Estimates, from a fitted model

For each compound: ML-estimated highest optical mode frequency [cm-1]; ML-estimated formation enthalpy [eV atom⁻¹]; ML-estimated average atomic volume [Å³]; ML-estimated bulk modulus [gigapascals]; ML-estimated Young modulus [GPa]
Cmc21 ZrSnTe4: 219 -0.65 31.0 26 42.3
P4/nmm PtSO: 625 -0.51 15.65 65 93
SmFeSe3: 244 -1.27 21.9 67 77
Ce3Mg2NbP2O14: 1074 -3.31 12.93 110 143
Sr4GdB3O10: 1269 -3.25 13.62 90 100
Nb5Ga3Cd2: 271 -0.21 17.29 150 201
Cd(BiSe2)2: 176 -0.41 27.9 46 46.1
Hf9Mo4Ni0.95Mn0.05O0.84: 366 -0.47 18.63 150 159
Sb2NbCl: 290 -0.62 24.4 62 81
Pnma Ba4GeN4: 673 -0.77 21.6 58 58
KCaBe2B2C6F: 1756 -0.61 11.54 80 137
Ba0.35Sr0.65SnF4: 472 -3.24 16.54 33 49.8
K2Ba6Sr2Ir2S13: 363 -1.76 27.0 44 56
Ge0.008Zr0.992SiO4: 1003 -3.52 10.85 230 276
SmBiS: 242 -1.53 26.3 64 76
R-3m Cs2LiBiCl6: 292 -1.77 30.3 19 25.7
KLi2B5O9: 1547 -2.64 10.37 37 72
NaGaRuH2O5: 1935 -1.53 10.01 80 110
CaGeN2: 807 -0.84 13.22 130 164
InPC3: 1548 0.36 16.45 47 73
K0.3Rb1.7NiC2: 1802 0.01 24.9 31 35.3
LaO2: 689 -3.27 14.99 150 162
EuIr2Se4: 247 -0.83 21.2 90 89
B8Sn3FeAs5O7: 1089 -1.12 14.05 78 118
SiNiGe: 328 -0.26 14.13 140 133
NaFe7O12: 721 -1.74 10.52 180 171
CaOsPd2O6: 728 -1.43 11.67 150 143
Cs2ZrHg2Br8Cl2: 286 -1.44 34.6 13 16.5
Ba4As2Te: 176 -1.44 37.7 31 43.9
CrAlGe: 358 -0.18 14.74 100 163
Y0.75La0.25CoS3: 369 -1.44 19.06 80 104
NdAlIn: 301 -0.58 24.8 63 105